Surrogate-model predictions for real and hypothetical materials:

RhTm2Al4 [R-3m]
functional: ML-r2SCAN
K0: 102 GPa

C8H9N3O2S2 [P-1]
functional: ML-r²SCAN+rVV10
K0: 14 GPa

Ir2NiLa3C6 [Pna21, #33]
functional: ML-r2SCAN
K0: 149 GPa

Ni4Sr8O15 [P-4m2, #115]
functional: ML-r2SCAN
K0: 115 GPa

VNb2TiTa2Si4 [Cm, #8]
functional: ML-r2SCAN
K0: 202 GPa

PtGaSi2 [Cmcm]
functional: ML-r2SCAN
K0: 135 GPa

In3Rh2La3 [P-62m, #189]
functional: ML-r2SCAN
K0: 69 GPa

AlPdRh3La [P6/mmm, #191]
functional: ML-r2SCAN
K0: 158 GPa

Cu28Be3Ge5 [Cm]
functional: ML-r2SCAN
K0: 150 GPa

YInMo2O8 [P-3m1]
functional: ML-r²SCAN+U
K0: 34 GPa

ScYS2 [R-3m]
functional: ML-r2SCAN
K0: 102 GPa

Fe4La3Ge2Si4 [Cmmm, #65]
functional: ML-r2SCAN
K0: 89 GPa